# Estimates from a network trained on simulations (not simulated directly)

When the Hf3ScCaN5(0001) surface (R3m, rhombohedral) is calculated with ML-r2SCAN, the surface energy per unit area is 1.65 J m⁻². We ran ML-HSE06 + spin-orbit coupling on the junction between ZnCdS (Zn content 31.25%) and Al0.875Ga0.125As0.5Sb0.5, (001) orientation, at the in-plane lattice constant of GaAs (remark: this method failed a lab check) and found that its VBO (Zn0.3125Cd0.6875S − Al0.875Ga0.125As0.5Sb0.5) is -1.79 eV. When amorphous Si19.9Ge8.1Ta4.6O67.4 is calculated with an ML model of a learned potential, the mass density is 3.10 g/cc. We ran ML-r2SCAN on Mg2SiO5H2 (P31m, trigonal) and found that its electronic dielectric constant is 2.49. We ran ML-r2SCAN with hybrid band edges on the Be0.9In0.1O1.05/InP interface (remark: a learned potential made the glass; this method failed a lab check) and found that its conduction-edge offset (Be0.9In0.1O1.05 minus InP) is 2.47 eV. We ran ML-r2SCAN on Ag3RuO10 (I4/mmm, tetragonal) and found that its formation energy is -0.13 eV/atom. When Mg13Ga6Si7O36 (Cc) is calculated with ML-r2SCAN, the predicted E_gap is 4.55 eV. When BeLi2F4 (Ama2, orthorhombic) is calculated with ML-r2SCAN (remark: without LO-TO splitting), the highest Γ-point phonon frequency is 882 cm⁻¹.